This document contains no calculations or measurements, only machine-learned estimates of what each named method would give. Some random noise has been added.

Method: estimated HSE06; property: binding energy; structure: a pair of adjacent defects in zinc-blende CdTe comprising Se on the Te sublattice and one P atom in place of a host Te atom (remark: all defects neutral); value: about -0.1 eV.
As for B-ended TiB2(0001) (aluminium diboride structure) coated with Au(111), with N impurities at 3.6e14 cm⁻² at the boundary (remark: this method has passed no lab check, and failed one on pairs that react), the impurity-modified work of separation with estimated r2SCAN+rVV10 comes out at 1.3 J/m2.
The estimated HSE06 result for the binding energy (drop in energy from two distant neutral defects to one neutral pair) of a pair of adjacent defects in Sc2O3 (Ia-3) comprising interstitial Co and a single P atom replacing O is 3.94 eV.
The estimated r2SCAN value of the interfacial segregation energy for a substitutional B atom at the interface between PtGe2 and Ge(111) (remark: an idealized interface) is about 0.0 eV.
For an extra Sc atom between lattice sites with substitutional Fe on the W site as its nearest neighbour in bulk 2H-WSe2 (remark: all defects neutral), the defect-defect binding energy at the estimated HSE06 level of theory is 1.8 eV.
